Within ML-r2SCAN+rVV10, SrBiLiBr$_6$ (P$\bar{3}$1c, No. 163) is found to have a formation energy with spin-orbit coupling of -1.49 eV/atom.
LiInSeS (P4/mbm) was studied in ML-r2SCAN+rVV10 and r2SCAN, where its hole Frohlich coupling equals 1.67.